Surrogate-model predictions

{"compound": "m-ZrO2", "system": "nearest-neighbor pair of Na at a Zr site and a Ba_Zr substitution", "method": "ML-estimated HSE06", "binding energy (positive if they attract) (Ba_Zr(-2) + Na_Zr(-3) → Ba_Zr–Na_Zr(-5)) [eV]": -0.64}
{"compound": "silicon", "system": "Cl interstitial beside a Pt_Si substitution", "method": "ML-estimated HSE06", "equilibrium binding energy at mid-gap [eV]": 0.96}
{"compound": "3C-SiC", "system": "aluminum substituting for carbon next to a boron atom occupying a silicon site", "method": "estimated HSE06", "neutral-state association energy [eV]": 2.74}
{"compound": "wurtzite GaN", "system": "N at an interstitial site with an extra O atom between lattice sites as its nearest neighbour", "method": "estimated HSE06", "charge-conserving binding energy for N_i(-1) + O_i(0) → N_i–O_i(-1) [eV]": 1.45}
{"compound": "zinc-blende BN", "system": "I_N-Nb_B pair", "method": "estimated HSE06", "binding energy (positive if they attract) (I_N(0) + Nb_B(-1) → I_N–Nb_B(-1)) [eV]": 3.39}
{"compound": "bixbyite Sc2O3", "system": "nearest-neighbour configuration of Be substituting for Sc and substitutional F on the O site", "method": "ML-HSE06", "defect-pair binding energy for Be_Sc(0) + F_O(+1) → Be_Sc–F_O(+1) [eV]": 0.53}
{"compound": "polar orthorhombic HfO2", "system": "substitutional Na on the Hf site directly beside the Hf vacancy", "method": "ML-predicted HSE06", "stabilization energy of the pair in Na_Hf(0) + v_Hf(0) → Na_Hf–v_Hf(0) [eV]": 1.53}
{"compound": "α-quartz SiO2", "system": "nearest-neighbor pair of a Na_i interstitial and a vacant Si site", "method": "estimated HSE06", "Fermi-level-dependent binding energy at the valence band's top [eV]": 0.27}
{"compound": "wurtzite AlN", "system": "Si replacing an Al atom next to an extra, interstitial Fe atom", "method": "estimated HSE06", "charge-conserving binding energy for Si_Al(+1) + Fe_i(+2) → Si_Al–Fe_i(+3) [eV]": -1.21}
{"compound": "cubic diamond (C)", "system": "Sn at a site normally held by C as a nearest neighbour of Si on the C sublattice", "method": "ML-predicted HSE06", "binding energy of the pair in charge state +2 [eV]": -1.79}
{"compound": "corundum (Al2O3)", "system": "Hf replacing an Al atom next to substitutional Na on the Al sublattice", "method": "estimated HSE06", "binding energy (positive if they attract) (between neutral defects) [eV]": 6.51}
{"compound": "zinc-blende CdTe", "space_group": "F-43m", "system": "Fe interstitial and the P_Te substitutional defect side by side", "method": "estimated HSE06", "binding energy (positive if they attract) (P_Te(-1) + Fe_i(+2) → P_Te–Fe_i(+1)) [eV]": 1.06}